Predictions of a model fitted to DFT for real and hypothetical materials:

## glassy TaSiAlO$_{x}$N$_{y}$ (Ta:Si:Al = 51:42:7, O:N = 79:21)
ML-HSE06 results
remark: a learned potential made the glass
estimated band gap including tail states: 3.57 eV

## amorphous S86Al14 oxide
ML-r²SCAN results
remark: a learned potential made the glass
estimated band gap including tail states: 4.26 eV

## amorphous Si52Ta39Sc9 oxynitride with 30% N
ML-HSE06 results
remark: a learned potential made the glass
estimated band gap including tail states: 3.53 eV

## amorphous Si55La40Ti5 oxide
ML-HSE06 results
remark: a learned potential made the glass
estimated band gap including tail states: 5.26 eV

## glassy Si$_{0.82}$Mg$_{0.13}$Sc$_{0.05}$O$_{1.845}$
ML-r²SCAN results
remark: a learned potential made the glass
estimated band gap including tail states: 4.51 eV

## glassy AlSiO$_{x}$N$_{y}$ (Al:Si = 67:33, O:N = 77:23)
ML-HSE06 results
remark: a learned potential made the glass
estimated band gap including tail states: 4.39 eV

## glassy Ge$_{0.15}$As$_{0.13}$Sb$_{0.07}$Se$_{0.51}$S$_{0.14}$
ML-HSE06 results
remark: a learned potential made the glass
estimated E$_{g}$ (without band tails): 2.39 eV

## glassy Ge$_{0.15}$Si$_{0.16}$As$_{0.27}$S$_{0.42}$
ML-r2SCAN+D3 results
remark: a learned potential made the glass
estimated E$_{g}$ (without band tails): 1.85 eV

## glassy SiTaAlO$_{x}$N$_{y}$ (Si:Ta:Al = 48:36:16, O:N = 82:18)
ML-r²SCAN results
remark: a learned potential made the glass
estimated band gap including tail states: 2.82 eV

## glassy Si$_{0.71}$Al$_{0.15}$La$_{0.14}$O$_{1.855}$
ML-HSE06 results
remark: a learned potential made the glass
estimated band gap including tail states: 5.75 eV

## glassy Ge$_{0.19}$As$_{0.3}$Te$_{0.17}$S$_{0.34}$
ML-HSE06 results
remark: a learned potential made the glass
estimated E$_{g}$ (without band tails): 1.92 eV

## amorphous Ge30Sb12Se58
ML-HSE06 results
remark: a learned potential made the glass
estimated E$_{g}$ (without band tails): 2.00 eV

## amorphous Si71Al21La8 oxide
ML-r²SCAN results
remark: a learned potential made the glass
estimated band gap including tail states: 4.41 eV

## glassy Ge$_{0.6}$Sb$_{0.15}$Se$_{0.25}$
ML-HSE06 results
remark: a learned potential made the glass
estimated E$_{g}$ (without band tails): 1.43 eV

## 43.4La$_2$O$_3$·33.6Al$_2$O$_3$·23SiO$_2$ glass
ML-HSE06 results
remark: a learned potential made the glass
estimated band gap including tail states: 5.30 eV

## glassy Ge$_{0.28}$As$_{0.09}$Se$_{0.63}$
ML-HSE06 results
remark: a learned potential made the glass
estimated E$_{g}$ (without band tails): 2.20 eV

## glassy SiHfAlO$_{x}$N$_{y}$ (Si:Hf:Al = 38:34:28, O:N = 82:18)
ML-HSE06 results
remark: a learned potential made the glass
estimated band gap including tail states: 4.39 eV

## amorphous As55Y30Sc15 oxide
ML-HSE06 results
remark: a learned potential made the glass
estimated band gap including tail states: 4.87 eV

## glassy Ga$_{0.29}$Sn$_{0.09}$S$_{0.62}$
ML-HSE06 results
remark: a learned potential made the glass
estimated E$_{g}$ (without band tails): 2.57 eV

## glassy SiSrO$_{x}$N$_{y}$ (Si:Sr = 93:7, O:N = 64:36)
ML-r²SCAN results
remark: a learned potential made the glass
estimated band gap including tail states: 3.47 eV

## amorphous Sr62As22Al16 oxide
ML-HSE06 results
remark: a learned potential made the glass
estimated band gap including tail states: 4.50 eV

## glassy Ga$_{0.05}$Sb$_{0.14}$Te$_{0.66}$Se$_{0.15}$
ML-HSE06 results
remark: a learned potential made the glass
estimated E$_{g}$ (without band tails): 1.21 eV

## 48.6MgO·43.2SiO$_2$·4.3La$_2$O$_3$·3.8Al$_2$O$_3$ glass
ML-HSE06 results
remark: a learned potential made the glass
estimated band gap including tail states: 5.45 eV

## glassy Y$_{0.67}$La$_{0.33}$O$_{1.5}$
ML-HSE06 results
remark: a learned potential made the glass
estimated band gap including tail states: 4.72 eV